{"formula": "amorphous Si43Al37Sc15Y5 oxynitride with 6% N", "xc": "ML-r²SCAN", "remark": "a learned potential made the glass", "predicted bandgap with tail states [eV]": 3.8}
{"formula": "glassy As67Te7Se26", "xc": "ML-HSE06", "remark": "a learned potential made the glass", "predicted energy gap excluding band tails [eV]": 1.8}
{"formula": "glassy 50.6SiO2·23.5Al2O3·25.9TiO2", "xc": "ML-HSE06", "remark": "a learned potential made the glass", "predicted bandgap with tail states [eV]": 4.4}
{"formula": "glassy 44SrO·39SiO2·17MgO", "xc": "ML-r²SCAN", "remark": "a learned potential made the glass", "predicted bandgap with tail states [eV]": 4.2}